A fitted model's guesses for materials that may not exist:

Within ML-r2SCAN+rVV10 shifted to the HSE06 gap, Mn2Pt3Cl4F6 (C2/m) is found to have a photon energy at which the direct absorption coefficient reaches 1 μm⁻¹ of 2.59 eV. Within ML-r2SCAN+U shifted to the HSE06 gap, Li2CaFeV2F14 (C2/c) is found to have a photon energy at which the direct absorption coefficient reaches 1 μm⁻¹ of 3.30 eV. Na3PaCe2N6 (C2/m) was studied in ML-r2SCAN shifted to the HSE06 gap, where its photon energy at which the direct absorption coefficient reaches 1 μm⁻¹ equals 2.46 eV. Within ML-r2SCAN shifted to the HSE06 gap, NaCuZnF6 (P-31c) is found to have a photon energy at which the direct absorption coefficient reaches 1 μm⁻¹ of 3.83 eV. Cs4K3BaBiSb2 (P2) was studied in ML-r2SCAN shifted to the HSE06 gap+SOC, where its photon energy at which the direct absorption coefficient reaches 1 μm⁻¹ equals 1.16 eV. Ba4SnAs4 (P42/nmc) was studied in ML-r2SCAN+rVV10 shifted to the HSE06 gap, where its photon energy at which the direct absorption coefficient reaches 1 μm⁻¹ equals 1.23 eV. Mn3Cu6Sn3Te8O4 (I-42m) was studied in ML-r2SCAN+rVV10 shifted to the HSE06 gap, where its photon energy at which the direct absorption coefficient reaches 1 μm⁻¹ equals 0.80 eV. K2RbBAs2 (P21) was studied in ML-r2SCAN+rVV10 shifted to the HSE06 gap, where its photon energy at which the direct absorption coefficient reaches 1 μm⁻¹ equals 2.66 eV. Lu4Zn2Sn3Mo3O12 (P21/c) was studied in ML-r2SCAN shifted to the HSE06 gap, where its photon energy at which the direct absorption coefficient reaches 1 μm⁻¹ equals 1.52 eV. Within ML-r2SCAN shifted to the HSE06 gap, Ba4Zr4BiSb7O24 (P-1) is found to have a photon energy at which the direct absorption coefficient reaches 1 μm⁻¹ of 3.78 eV. TlMnKCl6 (P312) was studied in ML-r2SCAN+U+rVV10 shifted to the HSE06 gap, where its photon energy at which the direct absorption coefficient reaches 1 μm⁻¹ equals 2.60 eV. Within ML-r2SCAN shifted to the HSE06 gap, CdSbF5 (Cc) is found to have a photon energy at which the direct absorption coefficient reaches 1 μm⁻¹ of 5.44 eV. BeCN2 (Cm) was studied in ML-r2SCAN+rVV10 shifted to the HSE06 gap, where its photon energy at which the direct absorption coefficient reaches 1 μm⁻¹ equals 5.06 eV. MnAl2Nb2(PO4)6 (R-3) was studied in ML-r2SCAN+U shifted to the HSE06 gap, where its photon energy at which the direct absorption coefficient reaches 1 μm⁻¹ equals 4.12 eV. Within ML-r2SCAN+rVV10 shifted to the HSE06 gap, C13H13BrN2OS (P-1) is found to have a photon energy at which the direct absorption coefficient reaches 1 μm⁻¹ of 3.77 eV. Within ML-r2SCAN shifted to the HSE06 gap, BaCa3BeCd4S9 (P4mm) is found to have a photon energy at which the direct absorption coefficient reaches 1 μm⁻¹ of 2.85 eV.